crystal & method & remark & result \\
\hline
silver tantalate/AgSb0.5Ta0.5O3 heterojunction on a (001) Ba0.5Sr0.5HfO3 substrate & an ML model of a dielectric-dependent hybrid+SOC & this method failed a lab check & conduction band lineup (AgTa0.5Sb0.5O3 measured from AgTaO3) 0.10 eV \\
silver tantalate/LaSc0.75Al0.25O3 heterojunction on a (001) SrTiO3 substrate & an ML model of a dielectric-dependent hybrid+SOC & this method failed a lab check & conduction band lineup (LaAl0.25Sc0.75O3 measured from AgTaO3) 2.45 eV \\
β-Ga2O3/β-Al1.5In0.5O3 on β-Al0.25Ga1.75O3(010) & an ML model of a dielectric-dependent hybrid+SOC & this method failed a lab check & conduction band lineup (β-Al1.5In0.5O3 measured from β-Ga2O3) 0.79 eV \\
Na0.5K0.5TaO3/K0.5Ag0.5Ta0.75Sb0.25O3 heterojunction on a (001) LaGaO3 substrate & an ML model of a dielectric-dependent hybrid+SOC & this method failed a lab check & conduction band lineup (K0.5Ag0.5Ta0.75Sb0.25O3 measured from K0.5Na0.5TaO3) 0.08 eV \\
β-AlGa0.75In0.25O3/β-Ga0.5Al1.5O3 heterojunction on a (010) β-Al1.25Ga0.75O3 substrate & an ML model of a dielectric-dependent hybrid+SOC & this method failed a lab check & conduction band lineup (β-Al1.5Ga0.5O3 measured from β-AlIn0.25Ga0.75O3) 1.00 eV \\
β-AlGa0.75In0.25O3/β-AlGaO3 heterojunction on a (010) β-Al0.5In0.5GaO3 substrate & an ML model of a dielectric-dependent hybrid+SOC & this method failed a lab check & conduction band lineup (β-AlGaO3 measured from β-AlIn0.25Ga0.75O3) 0.39 eV \\
CaHf0.5Zr0.5O3/BaGe0.75Ti0.25O3 heterojunction on a (001) BaTi0.25Ge0.75O3 substrate & an ML model of a dielectric-dependent hybrid+SOC & this method failed a lab check & conduction band lineup (BaTi0.25Ge0.75O3 measured from CaZr0.5Hf0.5O3) -2.65 eV \\
yttrium scandate/Sr0.5Ba0.5ZrO3 heterojunction on a (001) PrScO3 substrate & an ML model of a dielectric-dependent hybrid+SOC & this method failed a lab check & conduction band lineup (Ba0.5Sr0.5ZrO3 measured from YScO3) -1.44 eV \\
lanthanum gallate/strontium stannate heterojunction on a (001) Ba0.5Pb0.5Zr0.5Ge0.5O3 substrate & an ML model of a dielectric-dependent hybrid+SOC & this method failed a lab check & conduction band lineup (SrSnO3 measured from LaGaO3) -1.82 eV \\
potassium tantalate/Y0.5La0.5ScO3 heterojunction on a (001) SrTiO3 substrate & an ML model of a dielectric-dependent hybrid+SOC & this method failed a lab check & conduction band lineup (La0.5Y0.5ScO3 measured from KTaO3) 2.78 eV \\
PbTiO3/KNbO3 on Ba0.5Pb0.5TiO3(001) & an ML model of a dielectric-dependent hybrid+SOC & this method failed a lab check & conduction band lineup (KNbO3 measured from PbTiO3) -0.48 eV \\
Ca0.5Sr0.5HfO3/PbGe0.75Ti0.25O3 heterojunction on a (001) SrHfO3 substrate & an ML model of a dielectric-dependent hybrid+SOC & this method failed a lab check & conduction band lineup (PbTi0.25Ge0.75O3 measured from Sr0.5Ca0.5HfO3) -2.71 eV \\
Ba0.5Sr0.5TiO3/LaAlO3 on KTaO3(001) & an ML model of a dielectric-dependent hybrid+SOC & this method failed a lab check & conduction band lineup (LaAlO3 measured from Ba0.5Sr0.5TiO3) 1.77 eV \\
β-Al0.25In0.5Ga1.25O3/β-Ga1.75Al0.25O3 heterojunction on a (001) β-Ga2O3 substrate & an ML model of a dielectric-dependent hybrid+SOC & this method failed a lab check & conduction band lineup (β-Al0.25Ga1.75O3 measured from β-Al0.25In0.5Ga1.25O3) 0.39 eV \\
Ca0.5Pb0.5Zr0.25Ti0.75O3/lead metastannate heterojunction on a (001) SrHfO3 substrate & an ML model of a dielectric-dependent hybrid+SOC & this method failed a lab check & conduction band lineup (PbSnO3 measured from Ca0.5Pb0.5Zr0.25Ti0.75O3) 0.06 eV \\
lanthanum lutetium oxide/Pb0.5Ba0.5ZrO3 heterojunction on a (001) LaScO3 substrate & an ML model of a dielectric-dependent hybrid+SOC & this method failed a lab check & conduction band lineup (Ba0.5Pb0.5ZrO3 measured from LaLuO3) -2.43 eV \\
LaInO3/LaYO3 on PrScO3(001) & an ML model of a dielectric-dependent hybrid+SOC & this method failed a lab check & conduction band lineup (LaYO3 measured from LaInO3) 1.80 eV \\
PbTi0.5Sn0.5O3/Sr0.5Ba0.5TiO3 heterojunction on a (001) BaSn0.5Ge0.5O3 substrate & an ML model of a dielectric-dependent hybrid+SOC & this method failed a lab check & conduction band lineup (Ba0.5Sr0.5TiO3 measured from PbSn0.5Ti0.5O3) -0.48 eV \\
LaSc0.75Ga0.25O3/BaTi0.75Zr0.25O3 heterojunction on a (001) KNb0.5Sb0.5O3 substrate & an ML model of a dielectric-dependent hybrid+SOC & this method failed a lab check & conduction band lineup (BaZr0.25Ti0.75O3 measured from LaGa0.25Sc0.75O3) -3.02 eV \\
SrHfO3/Ba0.5Sr0.5TiO3 on PrScO3(001) & an ML model of a dielectric-dependent hybrid+SOC & this method failed a lab check & conduction band lineup (Ba0.5Sr0.5TiO3 measured from SrHfO3) -2.31 eV \\
Sr0.5Pb0.5Ti0.25Ge0.75O3/BaHf0.25Zr0.75O3 heterojunction on a (001) KTaO3 substrate & an ML model of a dielectric-dependent hybrid+SOC & this method failed a lab check & conduction band lineup (BaZr0.75Hf0.25O3 measured from Sr0.5Pb0.5Ti0.25Ge0.75O3) 1.18 eV \\
YLuO3/SrSn0.25Hf0.75O3 heterojunction on a (001) PbZr0.25Sn0.75O3 substrate & an ML model of a dielectric-dependent hybrid+SOC & this method failed a lab check & conduction band lineup (SrHf0.75Sn0.25O3 measured from YLuO3) -0.68 eV \\
KTaO3/AgTaO3 on KTa0.5Nb0.5O3(001) & an ML model of a dielectric-dependent hybrid+SOC & this method failed a lab check & conduction band lineup (AgTaO3 measured from KTaO3) 0.15 eV \\
lead metastannate/Ca0.5Ba0.5TiO3 heterojunction on a (001) AgTaO3 substrate & an ML model of a dielectric-dependent hybrid+SOC & this method failed a lab check & conduction band lineup (Ba0.5Ca0.5TiO3 measured from PbSnO3) -0.19 eV \\
LaY0.5Al0.5O3/Na0.5K0.5SbO3 heterojunction on a (001) SrZr0.75Sn0.25O3 substrate & an ML model of a dielectric-dependent hybrid+SOC & this method failed a lab check & conduction band lineup (K0.5Na0.5SbO3 measured from LaAl0.5Y0.5O3) -4.04 eV \\
barium zirconate/Ba0.5Pb0.5Zr0.5Sn0.5O3 heterojunction on a (001) BaSnO3 substrate & an ML model of a dielectric-dependent hybrid+SOC & this method failed a lab check & conduction band lineup (Ba0.5Pb0.5Zr0.5Sn0.5O3 measured from BaZrO3) -0.07 eV \\
lanthanum scandate/yttrium indium oxide heterojunction on a (001) CaZrO3 substrate & an ML model of a dielectric-dependent hybrid+SOC & this method failed a lab check & conduction band lineup (YInO3 measured from LaScO3) -1.27 eV \\
PbTi0.75Zr0.25O3/Ag0.5Na0.5TaO3 heterojunction on a (001) SrZrO3 substrate & an ML model of a dielectric-dependent hybrid+SOC & this method failed a lab check & conduction band lineup (Na0.5Ag0.5TaO3 measured from PbZr0.25Ti0.75O3) 0.48 eV \\
Sr0.5Pb0.5Zr0.25Ti0.75O3/YScO3 on LSAT(001) & an ML model of a dielectric-dependent hybrid+SOC & this method failed a lab check & conduction band lineup (YScO3 measured from Sr0.5Pb0.5Zr0.25Ti0.75O3) 3.29 eV \\
β-In0.5Al0.5GaO3/β-Al0.25In0.5Ga1.25O3 heterojunction on a (−201) β-Al1.25In0.5Ga0.25O3 substrate & an ML model of a dielectric-dependent hybrid+SOC & this method failed a lab check & conduction band lineup (β-Al0.25In0.5Ga1.25O3 measured from β-Al0.5In0.5GaO3) -0.13 eV \\
β-Ga0.5Al1.5O3/β-AlGa0.5In0.5O3 heterojunction on a (001) β-In0.5Ga1.5O3 substrate & an ML model of a dielectric-dependent hybrid+SOC & this method failed a lab check & conduction band lineup (β-AlIn0.5Ga0.5O3 measured from β-Al1.5Ga0.5O3) -0.87 eV \\
Ca0.5Pb0.5Zr0.25Hf0.75O3/SrHf0.75Zr0.25O3 heterojunction on a (001) La0.5Bi0.5Sc0.5Lu0.5O3 substrate & an ML model of a dielectric-dependent hybrid+SOC & this method failed a lab check & conduction band lineup (SrZr0.25Hf0.75O3 measured from Ca0.5Pb0.5Zr0.25Hf0.75O3) 0.35 eV \\